Estimated by a model fitted to DFT

- α-Al2O3, Ti replacing an Al atom next to a Cu atom at an interstitial site: surrogate HSE06 binding energy (positive if they attract) (Fermi level at the conduction band's bottom) 0.59 eV
- β-Si3N4, La_Si substitutional defect and Sc occupying one Si site on neighbouring sites: ML-HSE06 (remark: shallow levels aren't counted) depth of the -1/-2 level below the CBM 3.79 eV
- SiC (space group P63mc), P atom at an interstitial site in charge state +5, 4H: ML-predicted HSE06 migration barrier 2.64 eV
- monoclinic HfO2 (space group P21/c), substitutional Cu on the Hf site directly beside the La-on-Hf substitution: estimated HSE06 neutral complex dissociation energy 1.47 eV
- gallium nitride (GaN), N vacancy defect adjacent to a vanadium interstitial: surrogate HSE (remark: shallow levels aren't counted) (1+/2+) defect level below the bottom of the conduction band 1.19 eV
- w-AlN, Cl_i defect immediately neighbouring Sn occupying one Al site: ML-predicted HSE06 energy gain upon Sn_Al(-1) + Cl_i(-1) → Sn_Al–Cl_i(-2) 0.37 eV
- wurtzite ZnO, Cu on Zn's site next to Se on O's site: surrogate HSE06 binding energy (positive if they attract) (Cu_Zn(0) + Se_O(0) → Cu_Zn–Se_O(0)) 0.39 eV
- ZrO2 (space group P42/nmc), mobile interstitial Cu, q = 0, tetragonal: estimated r2SCAN migration energy 1.43 eV
- bixbyite Y2O3, As on Y's site next to Ti on Y's site: ML-estimated HSE06 binding energy of the pair in charge state -3 0.55 eV
- silicon, nearest-neighbor pair of an extra, interstitial Ni atom and an extra, interstitial C atom: ML-predicted HSE06 (remark: shallow levels aren't counted) position of the 0/-1 level above the VBM 0.98 eV
- Ga2O3, interstitial W atom in charge state 0, β-phase: surrogate r2SCAN migration barrier 1.16 eV
- HfSiO4 (space group I41/amd), Ba on Hf's site next to Mn on Si's site: ML-estimated HSE06 (remark: shallow levels aren't counted) transition level above valence band (+2/+1) 0.49 eV
- rock-salt MgO, Ba_Mg-Mn_i pair: ML-estimated HSE06 association energy for Ba_Mg(0) + Mn_i(+2) → Ba_Mg–Mn_i(+2) 0.12 eV
- zinc-blende GaP, Mn_int(0): ML-r2SCAN migration barrier 0.53 eV
- litharge-type SnO, Ba in place of one Sn atom next to a vacant O site: surrogate HSE06 binding energy when E_F lies at mid-gap 0.3 eV
- Hf0.5Zr0.5O2 in hafnia's polar orthorhombic form, with Hf and Zr in alternate (001) planes, V_Hf vacancy beside W on the Hf site: ML-HSE06 (remark: shallow levels aren't counted) -7/-8 ionization level above the VBM 5.53 eV